- KMgF3 (potassium magnesium fluoride) (Pm-3m, no. 221), O_F defect: ML-HSE06 hybrid DFT (remark: further charges may be stable) (+1/0) charge transition level above the VBM 1.57 eV